Approximate values from a learned model for known or invented materials

ML-r²SCAN+U shifted to the HSE06 gap predicts that Mg14CaNiSe16 in I-4m2 has a long-wavelength refractive index of 2.12. ML-r²SCAN shifted to the HSE06 gap predicts that monoclinic yttrium neptunium oxide (YNpO4) in C2/c, monoclinic has a long-wavelength refractive index of 2.19. ML-r²SCAN+rVV10 shifted to the HSE06 gap gives monoclinic K3AsTe3 in C2/m, monoclinic a long-wavelength refractive index of 2.38. ML-r²SCAN shifted to the HSE06 gap gives K2Ba(SeO4)2 in R-3m a long-wavelength refractive index of 1.68. ML-r²SCAN shifted to the HSE06 gap predicts that monoclinic FeNiIO6 in C2, monoclinic has a long-wavelength refractive index of 2.19. ML-r²SCAN shifted to the HSE06 gap gives Na3CsCr2O8 in P-3m1 a long-wavelength refractive index of 1.85. ML-r²SCAN shifted to the HSE06 gap gives orthorhombic KSc(SeO3)2 in Pnma, orthorhombic a long-wavelength refractive index of 1.79. ML-r²SCAN shifted to the HSE06 gap predicts that orthorhombic Na3AlSiO5 in Pna21, orthorhombic has a long-wavelength refractive index of 1.532. ML-r²SCAN shifted to the HSE06 gap with spin–orbit coupling predicts that triclinic BaPbAl4O2(BO3)4 in P-1, triclinic has a long-wavelength refractive index of 1.64. ML-r²SCAN shifted to the HSE06 gap gives triclinic CeTl5H2PdF15 in P-1, triclinic a long-wavelength refractive index of 1.74. ML-r²SCAN shifted to the HSE06 gap predicts that cubic Na6PO5Br in F-43m, cubic has a long-wavelength refractive index of 1.561. ML-r²SCAN+U shifted to the HSE06 gap gives monoclinic barium strontium vanadium fluoride (BaSr2VF8) in P2/m, monoclinic a long-wavelength refractive index of 1.514.